- P-3m1 Ta2C(0001) on Pnma Ca2GeO4(101): ML-r2SCAN+rVV10 (remark: this method failed a lab check) interface separation energy 1.58 J/m2
- Pa-3 ZnSe2(100) on Pm-3m SrTiO3(100): ML-r2SCAN+rVV10 (remark: this method failed a lab check) interface separation energy 0.50 J/m2
- tetragonal Ti$_{2}$N(210) on a cubic BeTe(100) substrate, fit 2: ML-r2SCAN+rVV10 (remark: this method failed a lab check) interface separation energy 2.23 J/m2
- cubic HfMo$_{2}$(100) on a tetragonal Al(110) substrate: ML-r2SCAN+rVV10 (remark: this method failed a lab check) interface separation energy 4.15 J/m2